ML-DFT (r2SCAN) gives a-Se-Ca-La (32 at.% Ca and 20 at.% La, balance Se) (remark: a learned potential made the glass) a static dielectric constant ε0 of 18.0.

ML-r2SCAN+rVV10 gives a film of ScSi(010) on Pt(111) (remark: this method failed a lab check) a work of separation (WoS) of 4.32 J/m2.